Learned estimates of DFT results (not simulated directly):

[ML-r²SCAN shifted to the HSE06 gap] TlAgThF6 (space group No. 5): zero-frequency electronic refractive index = 1.63
[ML-r²SCAN+rVV10 shifted to the HSE06 gap] Ag2CdSiS4 (space group No. 121): zero-frequency electronic refractive index = 2.38
[ML-r²SCAN+rVV10 shifted to the HSE06 gap] Na8SbAsS (space group No. 12): zero-frequency electronic refractive index = 2.51
[ML-r²SCAN shifted to the HSE06 gap] RaGeF6 (space group No. 166): zero-frequency electronic refractive index = 1.489